Estimated by a model fitted to DFT

We ran estimated r2SCAN+rVV10 on Pm-3m YMg(110) on Pm-3m Sr3BiN(110) (remark: this method failed a lab check: work of separation) and found that its work of separation is 0.96 J/m².
We ran estimated r2SCAN+rVV10 on P63/mmc CuAlO2(11-20) on Cmc21 Zn2PN3(100) and found that its work of separation is 1.65 J/m².